These calculated values have been blurred a little, so none is exact.

Q: What is the approximate r2SCAN+rVV10 with HSE06 band edges VBO (XeIF$_7$ relative to CdS) for a film of XeIF$_7$(112) on cubic CdS(110)? A: about -2.49 eV.
What does approximate r2SCAN+rVV10 with HSE06 band edges give for the VBO (HfSe$_2$ relative to MgF$_2$) of a film of HfSe$_2$(0001) on MgF$_2$(110)? about 4.93 eV.
Question: For F-43m InAs(110) on Fd-3m Ca2Ta2O7(110), what is the VBO (InAs relative to Ca$_2$Ta$_2$O$_7$) in approximate r2SCAN+rVV10 with HSE06 band edges? Answer: 1.82 eV.
We consider F-43m BP(110) on F-43m HoAuSn(110) (remark: 4f levels left out), for which the approximate r2SCAN+rVV10 with HSE06 band edges VBO (BP relative to HoAuSn) is -1.04 eV.
With the approximate r2SCAN+rVV10 with HSE06 band edges functional, the VBO (CaCN$_2$ relative to PbTe) for a film of CaCN$_2$(01$\bar{1}$2) on PbTe(110) works out to about -1.0 eV.
For a film of Sb$_2$Se$_3$(100) on CaZn$_2$P$_2$(10$\bar{1}$1), the VBO (Sb$_2$Se$_3$ relative to CaZn$_2$P$_2$) at the approximate r2SCAN+rVV10 with HSE06 band edges level of theory is -1.5 eV.
In the case of a film of As$_2$Te$_3$(001) on cubic ZnS(100), the VBO (As$_2$Te$_3$ relative to ZnS) from approximate r2SCAN+rVV10 with HSE06 band edges is about 0.9 eV.
Turning to a film of MnF$_2$(100) on rhombohedral Al$_2$O$_3$(01$\bar{1}$2), the approximate r2SCAN+rVV10 with HSE06 band edges VBO (MnF$_2$ relative to Al$_2$O$_3$) amounts to about 1.94 eV.
The VBO (GeSb$_2$Te$_4$ relative to BN) obtained with approximate r2SCAN+rVV10 with HSE06 band edges for a film of GeSb$_2$Te$_4$(0001) on cubic BN(110) is 3.32 eV.
Entry for a film of Cu$_2$ZnSiTe$_4$(001) on MgO(100): approximate r2SCAN+rVV10 with HSE06 band edges VBO (Cu$_2$ZnSiTe$_4$ relative to MgO) = 2.7 eV.
